Calculated results with some random noise added

monoclinic hafnium(IV) oxide, nearest-neighbor O$_{\mathrm{i}}$–W$_{\mathrm{Hf}}$ pair / approximate HSE06 (remark: the host may rearrange around W_Hf–O_i(-4)) / pair binding energy for W$_{\mathrm{Hf}}^{-1}$ + O$_{\mathrm{i}}^{-2}$ + e⁻ → (W$_{\mathrm{Hf}}$-O$_{\mathrm{i}}$)$^{-4}$ (isolated defects minus complex) 0.2 eV